In3Sn (Pmmm) by ML-r²SCAN+rVV10 -> imaginary part of the interband dielectric function at 0.5 eV 94
orthorhombic Ni3Pd3PtTi (#38) by ML-DFT-r2SCAN -> imaginary part of the interband dielectric function at 0.5 eV 90
YMgGe (I4/mmm) by ML-DFT-r2SCAN -> imaginary part of the interband dielectric function at 0.5 eV 26
monoclinic Ag11SrZn (#12) by ML-DFT-r2SCAN -> imaginary part of the interband dielectric function at 0.5 eV 108
tetragonal MgNbRh2 (#123) by ML-DFT-r2SCAN -> imaginary part of the interband dielectric function at 0.5 eV 47
monoclinic In2Rh2Y (#11) by ML-DFT-r2SCAN -> imaginary part of the interband dielectric function at 0.5 eV 66
Sc4AgHf3 (P4/mmm) by ML-DFT-r2SCAN -> imaginary part of the interband dielectric function at 0.5 eV 71
CaCu8Bi4 (I4/m) by ML-DFT-r2SCAN -> imaginary part of the interband dielectric function at 0.5 eV 52